Rough figures, taken from calculations and perturbed at random

| crystal | symmetry | case | functional | remark | result |
|---|---|---|---|---|---|
| HfO2 | Pca21 | Si on Hf's site next to a vacancy of O | approximate HSE06 | - | energy lowering upon pairing, Si_Hf(-2) + v_O(0) → Si_Hf–v_O(-2) 1 eV |
| zinc-blende InP | F-43m | N-on-P substitution with substitutional Zn on the In site as its nearest neighbour | approximate HSE06 | - | reaction energy gain for N_P(0) + Zn_In(-1) → N_P–Zn_In(-1) -0.27 eV |
| wurtzite GaN | P63mc | As_N-V_Ga pair | approximate HSE06 | As_N–v_Ga can rearrange into a lower defect | stabilization energy of the pair in As_N(0) + v_Ga(-3) → As_N–v_Ga(-3) 1.76 eV |
| diamond-cubic Ge | Fd-3m | B_Ge-N_Ge pair | approximate HSE06 | - | energy of the 0/-1 transition above the valence band top 0.28 eV |
| Y2O3 | Ia-3 | migration of interstitial F, bixbyite, charge -1 | approximate r2SCAN | - | migration enthalpy (in all three dimensions) 1.61 eV |
| tetragonal SrTiO3 | - | La_Sr-V_Ti pair | approximate HSE06 | sensitive to the host's soft mode; the perfect host can distort, which the reference lacks; the host may rearrange around La_Sr–v_Ti(+1); La_Sr–v_Ti can rearrange into a lower defect; the host may rearrange around v_Ti(0); v_Ti can rearrange into a lower defect | equilibrium binding energy at the host's own trapped hole's level -0.22 eV |
| cuprite Cu2O | - | Zn on the Cu site beside Mg on the Cu site | approximate HSE06 | the host may rearrange around Mg_Cu–Zn_Cu(0); the host may rearrange around Mg_Cu–Zn_Cu(-1); at or just beyond a band edge in HSE06 | ε(0/-1) − E_V 2.06 eV |
| β-Ga2O3 | - | Cl-on-O substitution adjacent to one Li atom in place of a host Ga atom | approximate HSE06 | - | transition level above valence band (+1/0) 1.4 eV |